| compound | functional | remark | result |
|---|---|---|---|
| hexagonal MoTe₂(0001) on cubic Rb₂PbCl₆(100) | ML-r2SCAN+rVV10 with HSE06 band edges | - | valence-band edge of MoTe₂ above that of Rb₂PbCl₆ 1.65 eV |
| Cmcm InI(111) on R-3m Bi2Se3(0001) | ML-r2SCAN+rVV10 with HSE06 band edges | - | valence-band edge of InI above that of Bi₂Se₃ 1.01 eV |
| Pn-3m Cu2O(110) on Pnma GdGaO3(100) | ML-r2SCAN+rVV10 with HSE06 band edges | 4f levels left out | valence-band edge of Cu₂O above that of GdGaO₃ 2.90 eV |
| Fm-3m ZrO2(110) on R-3c GaF3(10-14) | ML-r2SCAN+rVV10 with HSE06 band edges | - | valence-band edge of ZrO₂ above that of GaF₃ 2.98 eV |
| Pm-3m CsBr(100) on C2/m SrBi2O4(100) | ML-r2SCAN+rVV10 with HSE06 band edges | - | valence-band edge of CsBr above that of SrBi₂O₄ -1.16 eV |
| t-HfO₂(001) on rhombohedral Bi₂Te₃(0001) | ML-r2SCAN+rVV10 with HSE06 band edges | - | valence-band edge of HfO₂ above that of Bi₂Te₃ -3.38 eV |
| I-42d CuBSe2(101) on P31c Ge3N4(10-10) | ML-r2SCAN+rVV10 with HSE06 band edges | - | valence-band edge of CuBSe₂ above that of Ge₃N₄ 1.15 eV |
| F-43m YNiSb(100) on P63/mmc WSe2(0001) | ML-r2SCAN+rVV10 with HSE06 band edges | - | valence-band edge of YNiSb above that of WSe₂ 1.02 eV |
| hexagonal CdS(112̄0) on cubic GaP(110) | ML-r2SCAN+rVV10 with HSE06 band edges | - | valence-band edge of CdS above that of GaP -0.99 eV |
| cubic ZnTe(110) on cubic Ge(111) | ML-r2SCAN+rVV10 with HSE06 band edges | - | valence-band edge of ZnTe above that of Ge -0.96 eV |
| cubic ZnS(110) on cubic InP(100) | ML-r2SCAN+rVV10 with HSE06 band edges | - | valence-band edge of ZnS above that of InP -0.94 eV |
| cubic CsH(110) on TiO₂(100) [P4₂/mnm], fit 3 | ML-r2SCAN+rVV10 with HSE06 band edges | - | valence-band edge of CsH above that of TiO₂ 2.74 eV |